Within ML-r²SCAN+rVV10, a-Si₂₈.₂Te₇.₉O₄₇.₃N₁₆.₆ (remark: a learned potential made the glass) is found to have a Young modulus of 87 GPa.

Within ML-r²SCAN+rVV10, a-Si₁₉.₇Ti₁₀.₄B₃.₁Na₁.₄O₆₅.₅ (remark: a learned potential made the glass) is found to have a Young modulus of 60 GPa.

Within ML-r²SCAN+rVV10, a-Ga₂₈.₃Zn₁₄.₆O₅₇.₁ (remark: a learned potential made the glass) is found to have a Young modulus of 102 GPa.

Within ML-r²SCAN+rVV10, a-Hf₁₅.₅Ti₁₁.₇La₇.₃O₆₅.₅ (remark: a learned potential made the glass) is found to have a Young modulus of 119 GPa.

Within ML-r²SCAN+rVV10, a-Si₂₄.₇Zr₈.₇O₆₆.₇ (remark: a learned potential made the glass) is found to have a Young modulus of 68 GPa.

Within ML-r²SCAN+rVV10, amorphous Sn67Zn18Ge15 oxide (remark: a learned potential made the glass) is found to have a Young modulus of 115 GPa.

Within ML-r²SCAN+rVV10, a-Sn₁₅.₆In₁₂.₄Zr₇.₄O₆₄.₆ (remark: a learned potential made the glass) is found to have a Young modulus of 122 GPa.

Within ML-r²SCAN+rVV10, a-Sn₂₁.₇In₅.₃Si₄.₃Zn₄.₃O₆₄.₃ (remark: a learned potential made the glass) is found to have a Young modulus of 114 GPa.

barium-yttrium-silicon metallic glass (38 at.% Ba, 38 at.% Y and 24 at.% Si) was studied in ML-r2SCAN meta-GGA (remark: a learned potential made the glass; the modulus is about 15% above a fully relaxed glass's), where its Young modulus equals 27.5 GPa.

a-Zr₂₅.₁Si₁₂.₄La₁.₂O₃₀.₇N₃₀.₇ was studied in ML-r²SCAN+rVV10 (remark: a learned potential made the glass), where its Young modulus equals 143 GPa.

amorphous Ag18As19Se63 was studied in ML-r²SCAN+rVV10 (remark: a learned potential made the glass), where its Young modulus equals 23.5 GPa.

Within ML-r²SCAN+rVV10, amorphous As96Sr4 oxide (remark: a learned potential made the glass) is found to have a Young modulus of 44.1 GPa.

Within ML-r²SCAN+rVV10, a-Si–P–Al–O (27.4 at.% Si, 3.6 at.% P, 2 at.% Al and 66.9 at.% O) (remark: a learned potential made the glass) is found to have a Young modulus of 66 GPa.

Within ML-r²SCAN+rVV10, amorphous Ge57Ti43 oxide (remark: a learned potential made the glass) is found to have a Young modulus of 66 GPa.

Within ML-r2SCAN meta-GGA, iron-nickel-zirconium-phosphorus metallic glass (41 at.% Fe, 28 at.% Ni, 14 at.% Zr and 17 at.% P) (remark: a learned potential made the glass; the modulus is about 15% above a fully relaxed glass's) is found to have a Young modulus of 132 GPa.

amorphous selenium-sulfur (73 at.% Se and 27 at.% S) was studied in ML-r²SCAN+rVV10 (remark: a learned potential made the glass), where its Young modulus equals 10.7 GPa.